Machine-learning estimates, not calculations

With surrogate DFT-HSE06, we obtain for the Ge–Mg complex (Ge_Si–Mg_Si) in Si a pair binding energy (Ge_Si^0 + Mg_Si^- → (Ge_Si-Mg_Si)^-, isolated defects minus complex) of 0.2 eV.
With surrogate DFT-HSE06, we obtain for the Hf–Mn complex (Hf_Cd–Mn_Cd) in CdTe (remark: shallow levels aren't counted) a (2+/+) charge transition level above the VBM of 0.72 eV.
With estimated DFT-HSE06, we obtain for the Y–H complex (Y_Mo–H_i) in 2H-MoS2 (remark: shallow levels aren't counted) a (0/-) charge transition level above the VBM of 0.25 eV.
Calculations on the Cd–Mg complex (Cd_Sn–Mg_Sn) in rutile SnO2 (space group P42/mnm) with ML-estimated DFT-HSE06 yield a pair binding energy (n-type limit, EF = Ec, isolated defects minus complex) of -1.58 eV.
Calculations on the Sc–C complex (Sc_Al–C_i) in AlN with ML-DFT-HSE06 (remark: shallow levels aren't counted) yield a (+/0) charge transition level above the VBM of 2.28 eV.
Calculations on the Na–Sr complex (Na_Mg–Sr_Mg) in MgO with ML-predicted DFT-HSE06 yield a pair binding energy (Na_Mg^0 + Sr_Mg^0 → (Na_Mg-Sr_Mg)^0, isolated defects minus complex) of 0.4 eV.
Calculations on the Li–N complex (Li_Hf–N_O) in monoclinic HfO2 with estimated DFT-HSE06 (remark: shallow levels aren't counted) yield a (-/2-) charge transition level above the VBM of 2.78 eV.
Calculations on vanadium interstitial migration in ZrO2 (space group P21/c) (monoclinic, triply positive) with ML-estimated DFT-r2SCAN yield a migration barrier of 2.31 eV.
Calculations on the Zr–Mn complex (Zr_Sc–Mn_i) in cubic Sc2O3 (space group Ia-3) with ML-estimated DFT-HSE06 (remark: shallow levels aren't counted) yield a (5+/4+) charge transition level above the VBM of 0.7 eV.
Calculations on Cu interstitial migration in HfSiO4 (space group I41/amd) (zircon-type, net charge 0) with ML-estimated DFT-r2SCAN yield a migration barrier of 0.15 eV.
With ML-estimated DFT-HSE06, we obtain for the In–Sc complex (In_Ge–Sc_Ge) in argutite (GeO2) a pair binding energy (n-type limit, EF = Ec, isolated defects minus complex) of -0.42 eV.
With estimated DFT-r2SCAN, we obtain for W interstitial migration in YOF (space group R-3m) (rhombohedral, net charge 0) a migration barrier of 1.64 eV.
With ML-DFT-HSE06, we obtain for the B–Hf complex (B_Zr–Hf_Zr) in ordered Hf0.5Zr0.5O2 (space group Pc) (ordered alloy structure) (remark: shallow levels aren't counted) a (-/2-) charge transition level above the VBM of 5.23 eV.
With ML-estimated DFT-HSE06, we obtain for the Ag–Sn complex (Ag_Ga–Sn_Ga) in beta-Ga2O3 a pair binding energy (Ag_Ga^- + Sn_Ga^+ → (Ag_Ga-Sn_Ga)^0, isolated defects minus complex) of 0.49 eV.
Calculations on the Sc–Mn complex (Sc_C–Mn_i) in diamond (C) with ML-estimated DFT-HSE06 yield a pair binding energy (EF = Ev + Eg/2, isolated defects minus complex) of 3.01 eV.
With ML-DFT-r2SCAN, we obtain for C migration by the interstitial mechanism in Al2O3 (space group R-3c) (corundum, charge +2) a migration barrier of 3.08 eV.
Calculations on Li on Zn's site next to interstitial vanadium (V, which isn't a vacancy) in InGaZnO4 (space group P2/m) (an ordered alloy) with ML-estimated DFT-HSE06 (remark: shallow levels aren't counted) yield a (+/0) charge transition level above the VBM of 2.93 eV.
Calculations on P interstitial migration in Si3N4 (space group P63/m) (β-phase, net charge 0) with ML-predicted DFT-r2SCAN yield a migration barrier of 0.56 eV.
With ML-estimated DFT-HSE06, we obtain for Si on Ga's site next to interstitial N in zinc-blende GaAs (space group F-43m) (remark: shallow levels aren't counted) a (+/0) charge transition level above the VBM of 0.14 eV.
With ML-predicted DFT-HSE06, we obtain for the La–vacancy complex (La_B–v_B) in cubic BAs (space group F-43m) a pair binding energy (La_B^0 + v_B^- → (La_B-v_B)^-, isolated defects minus complex) of 1.29 eV.
Calculations on B on Si's site next to Br on O's site in α-quartz SiO2 (space group P3221) with ML-predicted DFT-HSE06 yield a pair binding energy (p-type limit, EF = Ev, isolated defects minus complex) of 1.21 eV.
Calculations on the S–Y complex (S_O–Y_Ti) in anatase TiO2 (space group I41/amd) with surrogate DFT-HSE06 yield a pair binding energy (S_O^0 + Y_Ti^- → (S_O-Y_Ti)^-, isolated defects minus complex) of -0.11 eV.
With ML-DFT-HSE06, we obtain for the As–F complex (As_O–F_O) in ZnO (remark: shallow levels aren't counted) a (+/0) charge transition level above the VBM of 1.17 eV.
With ML-DFT-HSE06, we obtain for Cl on Ge's site next to a vacancy of Ge in diamond-cubic Ge (space group Fd-3m) (remark: shallow levels aren't counted) a (+/0) charge transition level below the CBM of 0.62 eV.
With ML-DFT-HSE06, we obtain for F on C's site next to Zn on C's site in 4H-SiC (space group P63mc) a pair binding energy (F_C^+ + Zn_C^0 → (F_C-Zn_C)^+, isolated defects minus complex) of 2.93 eV.
With ML-predicted DFT-HSE06, we obtain for the P–Cr complex (P_La–Cr_i) in hexagonal La2O3 (space group P-3m1) a pair binding energy (P_La^2+ + Cr_i^4+ → (P_La-Cr_i)^6+, isolated defects minus complex) of 0.27 eV.
Calculations on the Si–Sn complex (Si_O–Sn_In) in bixbyite In2O3 (space group Ia-3) with ML-estimated DFT-HSE06 (remark: shallow levels aren't counted) yield a (5+/3+) charge transition level above the VBM of 1.58 eV.
With estimated DFT-HSE06, we obtain for Fe on Ga's site next to Na on Ga's site in wurtzite GaN (space group P63mc) (remark: shallow levels aren't counted) a (-/2-) charge transition level above the VBM of 1.32 eV.
Calculations on the B–Re complex (B_Si–Re_Si) in sinoite (Si2N2O) with estimated DFT-HSE06 yield a pair binding energy (B_Si^- + Re_Si^0 → (B_Si-Re_Si)^-, isolated defects minus complex) of 0.38 eV.